Values estimated by a neural network for materials that may not exist (not first-principles results):

Ta3Mo on amorphous SiO2 by ML-DFT (r2SCAN) (remark: a learned potential made the glass) → W_sep (unrelaxed) 2.4 J/m²
a-Al2O3/Mn3Al interface, with 4.5 O/nm² at the interface by ML-DFT (r2SCAN) (remark: a learned potential made the glass) → W_sep (unrelaxed) 2.2 J/m²
crystalline Nb3YN4 on amorphous Al2O3 by ML-DFT (r2SCAN) (remark: a learned potential made the glass) → W_sep (unrelaxed) 1.6 J/m²
crystalline Tc3Mo on amorphous Al2O3 by ML-DFT (r2SCAN) (remark: a learned potential made the glass) → W_sep (unrelaxed) 2.1 J/m²
a-Al2O3/crystalline Os3Zr interface by ML-DFT (r2SCAN) (remark: a learned potential made the glass) → W_sep (unrelaxed) 3.1 J/m²
a-HfO2/Pd3Zr interface by ML-DFT (r2SCAN) (remark: a learned potential made the glass) → W_sep (unrelaxed) 2.0 J/m²
a-ZrO2/crystalline RuN interface by ML-DFT (r2SCAN) (remark: a learned potential made the glass) → W_sep (unrelaxed) 1.9 J/m²
WSi on amorphous ZrO2 with 7 O/nm² between them by ML-DFT (r2SCAN) (remark: a learned potential made the glass) → W_sep (unrelaxed) 2.7 J/m²
a-HfO2/crystalline Hf3MoC4 interface, with 4.5 O/nm² at the interface by ML-DFT (r2SCAN) (remark: a learned potential made the glass) → W_sep (unrelaxed) 3.6 J/m²
a-Al2O3/OsRe interface by ML-DFT (r2SCAN) (remark: a learned potential made the glass) → W_sep (unrelaxed) 1.9 J/m²
a-Al2O3/crystalline AlHf interface, with 2 O/nm² at the interface by ML-DFT (r2SCAN) (remark: a learned potential made the glass) → W_sep (unrelaxed) 2.7 J/m²
Ir3Ag on amorphous Al2O3 with 2 O/nm² between them by ML-DFT (r2SCAN) (remark: a learned potential made the glass) → W_sep (unrelaxed) 1.6 J/m²